tetragonal ordered Zr3.5Ti0.5Ga4Cu3Ir2 (P4mm) by ML-r²SCAN → bare plasma frequency ωpl 2.57 eV